Approximate values from a learned model for real and hypothetical materials:

Within ML-r²SCAN with HSE06 band edges, 3C-SiC (110) covered by AuGa (remark: this method failed a lab check) is found to have a Schottky barrier height for electrons of 0.63 eV.
Within ML-hybrid DFT (HSE06), RuZrRhTmTe₂ (R3m) (remark: 4f levels left out) is found to have a predicted E_gap of 1.33 eV.
Ta3Re2B2 (P-3m1) was studied in ML-DFT (r2SCAN), where its plasma energy equals 3.86 eV.
Within ML-r²SCAN+rVV10, amorphous Sn59Hf30Si7Ga4 oxide (remark: a learned potential made the glass) is found to have an E_form of -2.40 eV per atom.
Within ML-r²SCAN with HSE06 band edges, the S self-interstitial (Sᵢ) in SnIn₄S₇ (Pc) (under the most favorable growth conditions for the defect) (remark: further charges may be stable) is found to have a formation energy with the Fermi level at midgap of 1.06 eV.
Within ML-DFT (r2SCAN), BiLiS₂ (P3m1) is found to have a conduction-band effective mass of 0.38 m₀.
A neutral vacancy on the O sublattice (v_O) in VGaO₂ (R3̄m) (in the oxygen-rich limit) was studied in ML-DFT (r2SCAN), where its defect formation energy equals 4.87 eV.
Within ML-r²SCAN with HSE06 band edges, N on the O site (N_O) in ZrCaO₃ (Pnma) (remark: further charges may be stable) is found to have a (-1/0) defect level above the top of the valence band of 2.18 eV.